Cr (110) on a Sn-terminated orthorhombic perovskite-type SrSnO3 (010) substrate by ML-r2SCAN+rVV10 with HSE06 band edges -> Schottky barrier height for electrons 0.17 eV
K (110) on a TiO2 (101) (anatase type) substrate by ML-r2SCAN+rVV10 with HSE06 band edges -> Schottky barrier height for electrons -0.04 eV
Ni (001) on a SiC (10−10) (4H type) substrate by ML-r2SCAN+rVV10 with HSE06 band edges -> Schottky barrier height for electrons 1.78 eV
Ni (001) on an orthorhombic perovskite-type YAlO3 (100) substrate by ML-r2SCAN+rVV10 with HSE06 band edges -> Schottky barrier height for electrons 3.29 eV
Ni (111) on a fluorite-type CeO2 (110) substrate by ML-r2SCAN+rVV10 with HSE06 band edges -> Schottky barrier height for electrons 0.90 eV
Bi (0001) on a Hf-terminated orthorhombic perovskite-type SrHfO3 (101) substrate by ML-r2SCAN+rVV10 with HSE06 band edges -> Schottky barrier height for electrons 3.20 eV
Tl (0001) on a rutile-type SnO2 (100) substrate by ML-r2SCAN+rVV10 with HSE06 band edges -> Schottky barrier height for electrons -0.70 eV
Ga (010) on a matlockite-type LaOBr (001) substrate by ML-r2SCAN+rVV10 with HSE06 band edges -> Schottky barrier height for electrons 1.90 eV
Ti (0001) on a rock salt-type BaO (001) substrate by ML-r2SCAN+rVV10 with HSE06 band edges -> Schottky barrier height for electrons -0.13 eV
Cd (0001) on a monoclinic tungsten trioxide-type WO3 (010) substrate by ML-r2SCAN+rVV10 with HSE06 band edges -> Schottky barrier height for electrons 0.10 eV
W (110) on a ZrO2-terminated cubic perovskite-type BaZrO3 (001) substrate by ML-r2SCAN+rVV10 with HSE06 band edges -> Schottky barrier height for electrons 1.20 eV
Fe (110) on a rock salt-type KBr (001) substrate by ML-r2SCAN+rVV10 with HSE06 band edges -> Schottky barrier height for electrons 1.86 eV